{"formula": "melt-quenched amorphous Hf₀.₆₁Al₀.₂₆Y₀.₁₃O₀.₉₆N₀.₅₆₄", "xc": "ML-r2SCAN with HSE06's shift", "remark": "a learned potential made the glass; this method failed a lab check", "estimated E_Tauc [eV]": 3.7}
{"formula": "melt-quenched amorphous (HfO₂)₀.₅₉(MgO)₀.₂₃(SnO₂)₀.₁₈", "xc": "ML-r2SCAN with HSE06's shift", "remark": "a learned potential made the glass; this method failed a lab check", "estimated E_Tauc [eV]": 4.6}
{"formula": "amorphous B74Te20Mg6 oxynitride with 6% N", "xc": "ML-r2SCAN with HSE06's shift", "remark": "a learned potential made the glass; this method failed a lab check", "estimated E_Tauc [eV]": 4.2}
{"formula": "melt-quenched amorphous Sn₁₀Ge₂₃Te₁₄S₅₃ (at.%)", "xc": "ML-r2SCAN with HSE06's shift", "remark": "a learned potential made the glass; this method failed a lab check", "estimated E_Tauc [eV]": 1.3}